Estimates from a network trained on simulations for real and hypothetical materials.

| Compound | Space group | Theory | Bulk modulus [GPa] |
|---|---|---|---|
| Ge12H18SrN8O10 | C2 | ML-r²SCAN+rVV10 | 25 |
| ordered Sr₂Al₀.₅In₀.₅Ag₄Sn₃ | P-3m1, trigonal | ML-DFT (r2SCAN) | 54 |
| Zn₂Co₂GePb | P4/nmm, tetragonal | ML-DFT (r2SCAN) | 70 |
| Ti₂Al₂Zn₁₀Rh₂Au₉ | P6₃mc, hexagonal | ML-DFT (r2SCAN) | 138 |
| Cu9Ag2Au | P4/mmm | ML-DFT (r2SCAN) | 148 |
| Ti₂Si | Pnma, orthorhombic | ML-DFT (r2SCAN) | 138 |
| ZrTa₃Fe₁₆CoPd₃ | P-42m, tetragonal | ML-DFT (r2SCAN) | 178 |
| Ga₂Sb₆As₆Rh | R-3m, rhombohedral | ML-DFT (r2SCAN) | 59 |
| Mn₅Cu₆Ag₉S₂₀ | I-42m, tetragonal | ML-DFT (r2SCAN) | 64 |
| Ir₆CSn₃Se₂ | C2/m, monoclinic | ML-r²SCAN+rVV10 | 153 |
| Y3Mg4Rh | P4/mmm | ML-DFT (r2SCAN) | 51 |
| ZnInGaSe₄ | I-4, tetragonal | ML-r²SCAN+rVV10 | 42 |
| BaSrZn₂Sb₂Se | I4/mmm, tetragonal | ML-r²SCAN+rVV10 | 43 |
| MgNi2Zn | I4/mmm | ML-DFT (r2SCAN) | 130 |
| SrAuGa₂ | P2₁/m, monoclinic | ML-DFT (r2SCAN) | 59 |
| V₂AgAl | I4/mmm, tetragonal | ML-DFT (r2SCAN) | 121 |
| W₃AlB₄ | Pmmm, orthorhombic | ML-DFT (r2SCAN) | 298 |
| Sr₂CoPdP₄ | Amm2, orthorhombic | ML-DFT (r2SCAN) | 85 |
| Rh₂TiIn | Fm-3m, cubic | ML-DFT (r2SCAN) | 188 |
| Sc₅Ti₃Al₂Ir₂Pt | P1, triclinic | ML-DFT (r2SCAN) | 117 |
| Ni₂O₂·H₂O | P-1, triclinic | ML-r²SCAN+U | 102 |
| Y₂Mn₈B₂AsPt₈ | P-3m1, trigonal | ML-DFT (r2SCAN) | 136 |
| La₃Co₄Fe₂ | C2/m, monoclinic | ML-DFT (r2SCAN) | 69 |
| TiCrFe4 | F-43m | ML-DFT (r2SCAN) | 132 |
| Sb3Se4S2F3 | P42/mcm | ML-DFT (r2SCAN) | 34 |
| ScRh2IrB | P4/mmm | ML-DFT (r2SCAN) | 229 |
| Ba₄AgSnN₂ | Amm2, orthorhombic | ML-DFT (r2SCAN) | 33 |
| AlVWO₆ | P4₂nm, tetragonal | ML-r²SCAN+U | 242 |
| AgAlSnS₄ | I-4, tetragonal | ML-r²SCAN+rVV10 | 36 |
| Na₂Sr | P6₃/mmc, hexagonal | ML-DFT (r2SCAN) | 9 |
| La₅MgSi₃O₁₆ | P-1, triclinic | ML-DFT (r2SCAN) | 112 |
| Sc₆Al₂₄AgRu₂ | P-31m, trigonal | ML-DFT (r2SCAN) | 99 |